Machine-learning estimates, not calculations

Q: What does ML-HSE06 give for the 1NN complex of Fe on the B sublattice with the Na-on-B substitution in bulk hexagonal BN (remark: shallow levels aren't counted)?
A: The thermodynamic -2/-3 level above the valence band is 5.04 eV.

Q: What does ML-predicted HSE06 give for the first-neighbour pair formed by the O_S substitutional defect and interstitial O in zinc-blende ZnS (remark: shallow levels aren't counted)?
A: The +1/0 level relative to the VBM is 0.22 eV.

Task: estimate the estimated HSE result for the complex formed by a substitutional carbon impurity and vanadium at an interstitial site in diamond-cubic germanium (remark: shallow levels aren't counted).
Answer: transition level above valence band (+2/+1) 0.16 eV

Task: estimate the estimated HSE result for a pair made of a boron atom occupying a lanthanum lattice site and an interstitial vanadium atom in A-type La$_2$O$_3$ (remark: shallow levels aren't counted).
Answer: (3+/2+) thermodynamic transition level above the valence band edge 2.98 eV

Task: estimate the ML-HSE06 result for Mg on Ge's site next to S on O's site in alpha-quartz GeO2 [P3121] (remark: shallow levels aren't counted).
Answer: ε(-1/-2) referenced to the valence band edge 3.81 eV

Q: What does ML-predicted HSE06 give for a complex of a single Be atom replacing W and an extra Co atom between lattice sites at nearest-neighbour separation in bulk 2H-WS2 (remark: shallow levels aren't counted)?
A: The transition level above valence band (-1/-2) is 0.69 eV.

Q: What does surrogate HSE06 give for the nearest-neighbour configuration of the Co-on-Si substitution and Mg occupying one C site in 4H-SiC [P63mc] (remark: shallow levels aren't counted)?
A: The thermodynamic charge transition level (-2/-3) from the valence band is 3.14 eV.

Q: What does ML-estimated HSE06 give for substitutional Ni on the Al sublattice beside a N_O substitution in θ-Al2O3 (remark: shallow levels aren't counted)?
A: The position of the +2/+1 level above the VBM is 1.23 eV.

Q: What does ML-estimated HSE06 give for tellurium substituting for oxygen paired with an extra, interstitial beryllium atom in β-Ga2O3 [C2/m] (remark: shallow levels aren't counted)?
A: The +2/0 level relative to the VBM is 3.97 eV.

Q: What does ML-predicted HSE06 give for interstitial beryllium beside the gallium vacancy in wurtzite GaN [P63mc] (remark: shallow levels aren't counted)?
A: The +1/0 level relative to the VBM is 0.61 eV.

Task: estimate the estimated HSE06 result for a complex of selenium substituting for oxygen and silicon substituting for yttrium in cubic Y2O3 [Ia-3] (remark: shallow levels aren't counted).
Answer: E(+3/+1) − E_VBM 1.34 eV

Q: What does ML-HSE06 give for substitutional Be on the Hf site and a single F atom replacing O side by side in HfZrO4 [Pc] (an ordered alloy) (remark: shallow levels aren't counted)?
A: The +1/-1 thermodynamic level (from VBM) is 1.1 eV.

Task: estimate the estimated HSE06 result for Mn substituting for Zn paired with Si on the Zn site in zinc-blende ZnSe [F-43m] (remark: shallow levels aren't counted).
Answer: +2/+1 level relative to the VBM 1.14 eV

Task: estimate the surrogate HSE06 result for substitutional Y on the Hf site with the O interstitial as its nearest neighbour in monoclinic HfO2 (remark: shallow levels aren't counted).
Answer: transition level above valence band (-1/-3) 2.69 eV

Task: estimate the ML-predicted HSE06 result for interstitial Li next to interstitial N in 2H-MoS2 [P63/mmc] (remark: shallow levels aren't counted).
Answer: +1/0 level, VBM-referenced 0.24 eV

Task: estimate the estimated HSE06 result for the first-neighbour pair formed by Al at a site normally held by Ti and substitutional I on the O site in tetragonal SrTiO3 (remark: shallow levels aren't counted).
Answer: +3/+2 level relative to the VBM 0.51 eV

Q: What does surrogate HSE06 give for a nearest-neighbor pair of sulfur substituting for carbon and bismuth substituting for carbon in diamond (remark: shallow levels aren't counted)?
A: The position of the -1/-2 level above the VBM is 5.06 eV.

Q: What does ML-HSE06 give for Ba on the In site paired with an In vacancy in bixbyite In2O3 (remark: shallow levels aren't counted)?
A: The transition level above valence band (0/-1) is 1.48 eV.

Task: estimate the ML-HSE06 result for the W_Ti-Be_i pair in anatase TiO2 (remark: shallow levels aren't counted).
Answer: thermodynamic charge transition level (+3/+2) from the valence band 3.28 eV

Task: estimate the surrogate HSE06 result for a complex of interstitial H and a single Mn atom replacing Mg at nearest-neighbour separation in MgO [Fm-3m] (remark: shallow levels aren't counted).
Answer: transition level above valence band (+3/+2) 0.87 eV

Q: What does ML-HSE06 give for Ga on Si's site next to Na on Si's site in α-quartz SiO2 (remark: shallow levels aren't counted)?
A: The ε(-2/-3) referenced to the valence band edge is 4.38 eV.

Q: What does ML-predicted HSE06 give for a N_i interstitial beside substitutional arsenic on the silicon sublattice in zinc-blende SiGe (an ordered alloy) (remark: shallow levels aren't counted)?
A: The transition level for +1/0 relative to the VBM is 0.13 eV.

Task: estimate the estimated DFT-HSE06 result for a Ni-for-Hf substitution complexed with interstitial vanadium in HfO4Si [I4_1/amd] (remark: shallow levels aren't counted).
Answer: transition level above valence band (-1/-2) 5.49 eV

Q: What does surrogate HSE06 give for the S-on-Si substitution as a nearest neighbour of the Pd-on-Si substitution in silicon (remark: shallow levels aren't counted)?
A: The energy of the +2/+1 transition above the valence band top is 0.24 eV.

Task: estimate the estimated HSE06 result for the Cd_Si-Nb_Si pair in orthorhombic Si2N2O (remark: shallow levels aren't counted).
Answer: transition level above valence band (0/-1) 1.66 eV

Task: estimate the ML-predicted HSE06 result for the nearest-neighbour configuration of one N atom in an interstitial position and the Zn-on-Al substitution in wurtzite AlN (remark: shallow levels aren't counted).
Answer: transition level above valence band (0/-1) 2.98 eV

Q: What does surrogate HSE06 give for C on Si's site next to C on Si's site in beta-Si3N4 (remark: shallow levels aren't counted)?
A: The transition level above valence band (-2/-4) is 4.86 eV.

Q: What does ML-estimated HSE06 give for Fe on Zr's site next to interstitial C in monoclinic ZrO2 (remark: shallow levels aren't counted)?
A: The -2/-4 level relative to the VBM is 4.29 eV.

Task: estimate the ML-predicted HSE06 result for the As-on-Ga substitution with the Ti-on-Ga substitution as its nearest neighbour in zinc-blende GaAs (remark: shallow levels aren't counted).
Answer: ε(+1/0) referenced to the valence band edge 0.85 eV

Q: What does ML-predicted HSE06 give for the V_Zn defect with the C-on-Te substitution as its nearest neighbour in zinc-blende ZnTe (remark: shallow levels aren't counted)?
A: The ε(0/-1) − E_V is 0.44 eV.

Q: What does ML-HSE06 give for beryllium on the tungsten site next to a carbon atom occupying a selenium site in bulk 2H-WSe2 (remark: shallow levels aren't counted)?
A: The (-1/-2) level measured from the valence band maximum is 0.82 eV.